Estimated by a model fitted to DFT

With estimated HSE06, we obtain for Fe on the Al site next to O on the As site in B3 AlAs a binding energy associated with Fe_Al(-1) + O_As(+1) → Fe_Al–O_As(0) of 1.15 eV.
Calculations on N on O's site next to interstitial Cu in polar orthorhombic HfO2 with ML-estimated HSE06 yield a binding energy associated with N_O(+4) + Cu_i(+2) → N_O–Cu_i(+6) of -1.13 eV.
With ML-predicted HSE06, we obtain for the Sr_Si-W_Zr complex in zircon-type ZrSiO4 (remark: shallow levels aren't counted) a location of ε(+3/+2) above the valence band edge of 0.27 eV.
Calculations on substitutional scandium on the gallium sublattice beside oxygen at an arsenic site in zinc-blende GaAs with estimated HSE06 yield a complex binding energy with E_F at mid-gap of 0.75 eV.
Calculations on vacancy-mediated In_Si (V_Si partner) in the +1 charge state in SiC (3C) with ML-estimated HSE06 yield a migration barrier of 7.59 eV.
Calculations on the B_Sn-S_O complex in alpha-SnO (P4/nmm) with ML-estimated HSE06 yield a binding energy (positive if they attract) (Fermi level at the valence band's top) of 0.6 eV.
With ML-predicted HSE06, we obtain for a single B atom replacing Si and Y on the Si sublattice on neighbouring sites in β-Si3N4 a pair binding energy (B_Si(-1) + Y_Si(0) → B_Si–Y_Si(-1)) of 1 eV.
With surrogate HSE06, we obtain for interstitial P in charge state +3 in bixbyite Y2O3 a migration energy of 2.01 eV.